Note: every value here is a machine-learned estimate of the named method's result; none was calculated or measured. Some random noise has been added.

With estimated HSE06, the defect-defect binding energy for the nearest-neighbour configuration of P at a site normally held by O and O at an interstitial site in rutile TiO2 (remark: all defects neutral) is 3.9 eV.
When an adsorbed vanadium atom paired with the Ta adatom at nearest-neighbour distance in monolayer WSe2 is treated with estimated HSE06, the association energy (energy released on pairing, with all species neutral) is 2.4 eV.
Estimated binding energy (separated minus paired, all defects neutral) for the Se_As substitutional defect with Ti at an interstitial site as its nearest neighbour in AlAs (estimated HSE06): 0.03 eV.
Estimated HSE06 predicts the pair binding strength (energy by which the neutral pair lies below its separate neutral constituents) for the Ta_Al substitutional defect and Mg occupying one Al site side by side in α-Al2O3 to be about 6.75 eV.
For the first-neighbour pair formed by In occupying one Ge site and an interstitial Zr atom in quartz-type GeO2, the pair binding energy (energy of the isolated neutral defects minus that of the neutral pair) expected from estimated HSE06 is 5.6 eV.
Result for a defect pair in bulk 2H-MoS2 with a vacancy on the Mo sublattice next to the C_Mo substitutional defect, estimated HSE06 level, complex binding energy (sum of the two neutral formation energies minus that of the neutral pair): 1.4 eV.
For the first-neighbour pair formed by an interstitial Li atom and the N-on-Sb substitution in GaSb, estimated HSE06 gives the neutral binding energy (referenced to the two isolated neutral defects, positive if pairing is favoured) as 0.48 eV.
System: a pair of adjacent defects in diamond comprising Ge on a host lattice site and an extra Mn atom between lattice sites; functional: estimated HSE06; neutral complex binding energy: 1.0 eV.
Note that the estimated HSE06 binding energy (separated minus paired, all defects neutral) for a defect pair in Cu2O (Pn-3m) with Ni occupying one Cu site next to an empty Cu lattice site is 1.3 eV.
The short answer is that the estimated HSE06 binding energy (separated minus paired, all defects neutral) for one Au atom in an interstitial position adjacent to the V_Ti defect in anatase TiO2 is 3.77 eV.
In this work, the binding energy (cost of moving the two defects far apart, all species neutral) for the nearest-neighbour pair of an extra Fe atom between lattice sites and an interstitial Mn atom in SiC (F-43m) at the estimated HSE06 level is 2.2 eV.
Result for the W_i defect and the Ni-on-Al substitution on neighbouring sites in Al2O3 (C2/m), estimated HSE06 level, complex binding energy (sum of the two neutral formation energies minus that of the neutral pair): 5.41 eV.
Modelling the Sb-on-O substitution next to Na at an interstitial site in anatase TiO2 with estimated HSE06, one finds that the complex binding energy (sum of the two neutral formation energies minus that of the neutral pair) is about 1.36 eV.
Based on estimated HSE06, the neutral-pair binding energy (positive when the pair is more stable than its separate neutral parts) for the nearest-neighbour configuration of one Mg atom in place of a host Ti atom and Au occupying one Ti site in rutile TiO2 is estimated at 0.79 eV.
As for Ti at a site normally held by Zn immediately neighbouring interstitial Zr in ZnTe (F-43m), the neutral-pair binding energy (positive when the pair is more stable than its separate neutral parts) with estimated HSE06 comes out at 1.5 eV.
When the nearest-neighbour pair of one vanadium atom in an interstitial position and one S atom in place of a host Te atom in ZnTe (F-43m) is treated with estimated HSE06, the neutral binding energy (referenced to the two isolated neutral defects, positive if pairing is favoured) is 0.4 eV.
For Hf on the C sublattice adjacent to a substitutional N atom in C, we find the estimated HSE06 pair binding strength (energy by which the neutral pair lies below its separate neutral constituents) to be 2.97 eV.
